Properties predicted by machine learning for real and hypothetical materials

Ba4AsPBr2 (C222) | ML-r2SCAN+rVV10 | hole mass: 3.04 m_e
SrO2Cl2·H2O (Pmn2_1) | ML-r2SCAN+rVV10 | hole mass: 4.5 m_e
NiSrCaMoO6 (F-43m) | ML-r2SCAN+rVV10, without spin-orbit coupling, averaged at 300 K, over all directions | average effective mass of holes: 2.29 m_e
K24Ca3MgCl32 (Pc) | ML-r2SCAN+rVV10 | hole mass: 14.7 m_e
NH4GeBO4 (Pna21) | ML-r2SCAN, averaged at 300 K, over all directions | average effective mass of holes: 8.7 m_e
Ag2MgSeCl2 (Cmc21) | ML-r2SCAN+rVV10 | hole mass: 2.56 m_e
V3TaCaGe2O13 (P3m1) | ML-r2SCAN+U | hole mass: 6.1 m_e
AlGeF5 (Immm) | ML-r2SCAN meta-GGA | hole mass: 1.77 m_e
MgY2ZrO6 (R3) | ML-r2SCAN meta-GGA | hole mass: 4.3 m_e
C10H6ClSO (P2_1/c) | ML-r2SCAN+rVV10 | hole mass: 5.3 m_e
La3ScTi3O12 (P-1) | ML-r2SCAN+U | hole mass: 4.5 m_e
C5H7ClO2 (P2_12_12_1) | ML-r2SCAN+rVV10 | hole mass: 9.5 m_e